Al<sub>3</sub>In<sub>2</sub>CuAgAu<sub>3</sub> in R-3m by ML-r2SCAN -> localised surface plasmon Q factor (−ε<sub>1</sub>/ε<sub>2</sub>) for 633 nm light 0.57
Na<sub>2</sub>CrHf<sub>2</sub>S<sub>6</sub> in C2/m by ML-r2SCAN -> summed IR intensity ΣI_IR 3832 km/mol